Approximate values from a learned model for materials that may not exist.

Calculations on CaSr3Si4O12 (P4/mmm) with ML-DFT (r2SCAN) yield an ion-clamped dielectric constant (r²SCAN) of 3.19.
Calculations on the Ba (110)/NbB (010) interface with ML-r²SCAN+rVV10 (remark: this method failed a lab check) yield an ideal work of separation (W_sep) of 1.68 J/m².
Calculations on BiMoO4F (P21/c) with ML-DFT (r2SCAN) yield a hole mass of 1.81 m0.
Calculations on a neutral missing O atom in PtTi15O32 (C2) (O-rich) with ML-DFT (r2SCAN) yield a formation enthalpy of 2.30 eV.